{"compound": "glassy 77.3SiO₂-20.2Y₂O₃-2.5Ta₂O₅ (mol%)", "method": "an ML model of a learned potential", "ρ_mass [g/cm3]": 3.5}
{"compound": "amorphous Si29Ge11Se60", "method": "an ML model of a learned potential", "ρ_mass [g/cm3]": 3.4}
{"compound": "amorphous Si90Ni10 oxynitride with 26% N", "method": "an ML model of a learned potential", "ρ_mass [g/cm3]": 2.6}
{"compound": "glassy Sb₃₃Ga₉Si₈Te₅₀", "method": "an ML model of a learned potential", "ρ_mass [g/cm3]": 5.5}
{"compound": "glassy Y₀.₅₂Si₀.₄₈O₁.₄₆₈N₀.₁₈₁", "method": "an ML model of a learned potential", "ρ_mass [g/cm3]": 4.0}
{"compound": "glassy 47.7MgO-38.6SiO₂-13.6Al₂O₃ (mol%)", "method": "an ML model of a learned potential", "ρ_mass [g/cm3]": 2.7}
{"compound": "amorphous Al60As28Y12 oxide", "method": "an ML model of a learned potential", "ρ_mass [g/cm3]": 3.5}
{"compound": "glassy S₁₃Si₅Se₈₂", "method": "an ML model of a learned potential", "ρ_mass [g/cm3]": 3.7}
{"compound": "glassy Si₀.₈₉Ti₀.₀₈Y₀.₀₃O₁.₁₈₆N₀.₅₃₃", "method": "an ML model of a learned potential", "ρ_mass [g/cm3]": 2.7}
{"compound": "glassy As₂₃Ge₂₈S₄₉", "method": "an ML model of a learned potential", "ρ_mass [g/cm3]": 3.3}
{"compound": "glassy 87.6SiO₂-7.3La₂O₃-5.1Al₂O₃ (mol%)", "method": "an ML model of a learned potential", "ρ_mass [g/cm3]": 2.8}
{"compound": "glassy Ge₂₄As₆₆Se₁₀", "method": "an ML model of a learned potential", "ρ_mass [g/cm3]": 4.7}
{"compound": "glassy Sb₃₇Si₁₈Se₃₅Te₁₀", "method": "an ML model of a learned potential", "ρ_mass [g/cm3]": 4.6}
{"compound": "glassy As₂₃Sb₃₀Si₇Se₄₀", "method": "an ML model of a learned potential", "ρ_mass [g/cm3]": 4.8}
{"compound": "glassy Ga₅₁Ge₁₀Se₃₄Si₅", "method": "an ML model of a learned potential", "ρ_mass [g/cm3]": 4.6}
{"compound": "amorphous Si66Sc34 oxynitride with 14% N", "method": "an ML model of a learned potential", "ρ_mass [g/cm3]": 2.8}